Calculated results with some random noise added

1. wurtzite GaN, S_N-H_i pair: approximate HSE06 ε(+2/0) referenced to the valence band edge 2.57 eV
2. rock-salt MgO, Ti on the Mg sublattice with F on the O sublattice as its nearest neighbour: approximate HSE06 thermodynamic +2/+1 level above the valence band 3.75 eV
3. hafnon, HfSiO4, vacancy left by a missing Hf atom next to the O monovacancy: approximate HSE06 E(0/-2) − E_VBM 2.37 eV
4. bixbyite Sc2O3, substitutional magnesium on the scandium sublattice paired with substitutional nitrogen on the oxygen sublattice: approximate HSE06 transition level above valence band (+2/+1) 2.34 eV
5. Si-I, B on Si's site next to a vacancy of Si: approximate HSE06 0/-1 level, VBM-referenced 1.1 eV
6. 4H-SiC, nearest-neighbor pair of a S_C substitution and B in place of one Si atom: approximate HSE06 E(+1/0) − E_VBM 2.5 eV
7. monoclinic ZrO2, Mg in place of one Zr atom paired with a H atom at an interstitial site: approximate HSE06 (remark: the host may rearrange around Mg_Zr–H_i(+1)) +1/-1 ionization level above the VBM 1.33 eV
8. monoclinic HfO2 (P21/c), nearest-neighbor pair of lutetium at a hafnium site and carbon replacing an oxygen atom: approximate HSE06 ε(+3/+2) − E_V 2.3 eV
9. wurtzite ZnO, complex of the Ag-on-Zn substitution and the Li-on-Zn substitution at nearest-neighbour separation: approximate HSE06 E(-1/-2) − E_VBM 1.68 eV
10. zinc-blende SiGe, complex of As replacing a Si atom and a Ge vacancy, an ordered alloy: approximate HSE06 (remark: As_Si–v_Ge(-1) can rearrange into a lower defect; As_Si–v_Ge(-2) can rearrange into a lower defect) ε(-1/-2) referenced to the valence band edge 0.92 eV
11. litharge-type SnO, complex of In replacing a Sn atom and N in place of one O atom: approximate HSE06 -1/-2 ionization level above the VBM 0.57 eV
12. anatase TiO2 (I41/amd), Mg_Ti-Mg_Ti pair: approximate HSE06 (remark: the host may rearrange around Mg_Ti–Mg_Ti(-1)) position of the -1/-4 level above the VBM 1.74 eV